Predictions of a model fitted to DFT for known or invented materials

[ML-r2SCAN] hexagonal Ca₂Mo₁₂Si₇ (space group P6̄): hyperbolic window width = 0.000 eV